Ho6Co2ReIr18 (P4mm) by ML-r2SCAN => lowest free-carrier plasma energy 1.92 eV
LaBa3Ir (P21/m) by ML-r2SCAN => lowest free-carrier plasma energy 1.40 eV
BaSr2Zn2In2Ag4 (P1) by ML-r2SCAN => lowest free-carrier plasma energy 2.75 eV
SrAg2InGa (Imm2) by ML-r2SCAN => lowest free-carrier plasma energy 4.84 eV
La2ScSn (P4/mmm) by ML-r2SCAN => lowest free-carrier plasma energy 2.93 eV
Mg7Al3SbPt9 (C2) by ML-r2SCAN => lowest free-carrier plasma energy 3.13 eV
MoRu2Cu (Cmcm) by ML-r2SCAN => lowest free-carrier plasma energy 3.37 eV
YNiAg (Cmcm) by ML-r2SCAN => lowest free-carrier plasma energy 3.51 eV
LiTa4C14S8 (P3) by ML-r²SCAN+rVV10 => lowest free-carrier plasma energy 0.22 eV
Ag3Sn6As (Pmc21) by ML-r2SCAN => lowest free-carrier plasma energy 2.60 eV
BaAlGeF (R-3m) by ML-r2SCAN => lowest free-carrier plasma energy 0.18 eV
Ca2Zn3Ir5 (P-4m2) by ML-r2SCAN => lowest free-carrier plasma energy 1.74 eV
Mn2PdPtAu2 (P4mm) by ML-r2SCAN => lowest free-carrier plasma energy 3.95 eV
Al5Zr (P4/mmm) by ML-r2SCAN => lowest free-carrier plasma energy 4.64 eV
BaRhZn2 (R3m) by ML-r2SCAN => lowest free-carrier plasma energy 2.50 eV
La2FePd2S4 (R3m) by ML-r2SCAN => lowest free-carrier plasma energy 0.67 eV
Fe2CoRe (P4mm) by ML-r2SCAN => lowest free-carrier plasma energy 3.50 eV
Hf2PdAu6 (C2/m) by ML-r2SCAN => lowest free-carrier plasma energy 3.22 eV
AgZr4Zn2Ga (R-3m) by ML-r2SCAN => lowest free-carrier plasma energy 2.28 eV
Ni5RhPt4 (P4/mmm) by ML-r2SCAN => lowest free-carrier plasma energy 5.50 eV
Mg4Al2Pd5 (R-3m) by ML-r2SCAN => lowest free-carrier plasma energy 4.73 eV
BaCa2LaCu4 (R-3m) by ML-r2SCAN => lowest free-carrier plasma energy 2.95 eV
MgHf2Mn3N6 (C2/m) by ML-r2SCAN => lowest free-carrier plasma energy 1.16 eV
V4Ni (C2/m) by ML-r2SCAN => lowest free-carrier plasma energy 3.25 eV
Ba2RhCuGa6 (Pmm2) by ML-r2SCAN => lowest free-carrier plasma energy 2.77 eV
Nd4Nb2Zn8Ge2Au7 (Cm) by ML-r2SCAN => lowest free-carrier plasma energy 1.62 eV
BaCoCuGe (R3m) by ML-r2SCAN => lowest free-carrier plasma energy 1.13 eV
Co2PdPt3 (P4/mmm) by ML-r2SCAN => lowest free-carrier plasma energy 5.14 eV
MoAgZn (P21/m) by ML-r2SCAN => lowest free-carrier plasma energy 3.65 eV
As3S2 (R-3m) by ML-r²SCAN+rVV10 => lowest free-carrier plasma energy 2.57 eV
SrScMgZn2 (I-4m2) by ML-r2SCAN => lowest free-carrier plasma energy 2.92 eV
BaVFe2Ge4 (P1) by ML-r2SCAN => lowest free-carrier plasma energy 0.96 eV